Rough figures, taken from calculations and perturbed at random

Compound  Space group  System  Functional  Remark  Result
wurtzite AlN  P63mc  Be on the Al sublattice immediately neighbouring substitutional Be on the Al site  approximate HSE06  -  pair binding energy for a Fermi level at the conduction band's bottom -0.48 eV
A-type La2O3  -  nearest-neighbor pair of substitutional Sr on the La sublattice and N at an O site  approximate HSE06  the host may rearrange around N_O–Sr_La(+4); N_O–Sr_La(+4) may not be converged; the host may rearrange around N_O(+5); N_O(+5) may not be converged  fixed-charge binding energy for N_O(+5) + Sr_La(-1) → N_O–Sr_La(+4) 1.06 eV
C-type Sc2O3  -  nearest-neighbor pair of an extra, interstitial H atom and a V_Sc vacancy  approximate HSE06  -  binding energy of the complex formed via v_Sc(-1) + H_i(+1) → v_Sc–H_i(0) 1.08 eV
3C-SiC  -  V_C-H_i complex  approximate HSE06  -  binding energy (positive if they attract) (v_C(+2) + H_i(-1) → v_C–H_i(+1)) 2.51 eV
diamond  -  oxygen in place of one carbon atom  approximate HSE06  -  thermodynamic charge transition level (+2/+1) from the valence band 0.4 eV
zinc-blende GaAs  F-43m  vacancy on the Ga sublattice with In at a site normally held by Ga as its nearest neighbour  approximate HSE06  In_Ga–v_Ga can rearrange into a lower defect; v_Ga can rearrange into a lower defect  binding energy for E_F pinned at mid-gap 0.24 eV
HfZrO4  Pc  first-neighbour pair formed by Al substituting for Hf and Ta occupying one Hf site, an ordered alloy  approximate HSE06  -  0/-1 charge-state transition energy above the VBM 4.99 eV
TiO2  P42/mnm  F(i)^-1, rutile  approximate r2SCAN  In r2SCAN a form with the displaced host atom further from the guest, or the host further rearranged, lies up to 0.2 eV below the lowest compact form  rate-limiting migration barrier (along [0 0 1]) 0.04 eV